Surrogate-model predictions

Q: What does estimated r²SCAN give for carbon-vacancy-assisted migration of carbon-site tantalum in 3C-silicon carbide (charge state -1)?
A: The migration barrier is 5.14 eV.

Q: What does ML-predicted r²SCAN give for zinc-vacancy-assisted migration of zinc-site copper in zinc-blende ZnTe (charge state -1)?
A: The migration barrier is 1.37 eV.

Task: estimate the estimated r²SCAN result for interstitial iodine diffusion in orthorhombic yttrium trifluoride (charge state +1).
Answer: migration barrier 0.85 eV

Task: estimate the surrogate r²SCAN result for W migration by the interstitial mechanism in YOF [R-3m] (rhombohedral, charge +1).
Answer: migration barrier 1.88 eV

Task: estimate the estimated r²SCAN result for interstitial arsenic diffusion in zircon-type hafnium orthosilicate (charge state 0).
Answer: migration barrier 0.61 eV

Task: estimate the ML-estimated HSE06 result for Ba migration by the interstitial mechanism in ZnS [F-43m] (zinc-blende, charge +2).
Answer: migration barrier 1.02 eV

Task: estimate the surrogate r²SCAN result for Re migration by the vacancy mechanism in CdTe [F-43m] (zinc-blende, on Cd's site, paired with a vacancy of Cd, charge 0).
Answer: migration barrier 1.78 eV

Task: estimate the ML-predicted HSE06 result for interstitial silicon diffusion in fluorite-type calcium fluoride (charge state +2).
Answer: migration barrier 1.52 eV

Task: estimate the surrogate r²SCAN result for interstitial yttrium diffusion in hexagonal boron nitride (charge state +3).
Answer: migration barrier 0.79 eV

Task: estimate the ML-predicted HSE06 result for N migration by the interstitial mechanism in HfO2 [P21/c] (monoclinic, charge -1).
Answer: migration barrier 2.04 eV

Task: estimate the estimated r²SCAN result for interstitial sulfur diffusion in zinc-blende aluminum arsenide (charge state +2).
Answer: migration barrier 1.37 eV

Task: estimate the ML-estimated r²SCAN result for nickel-vacancy-assisted migration of nickel-site oxygen in orthorhombic nickel monosilicide.
Answer: migration barrier 1.96 eV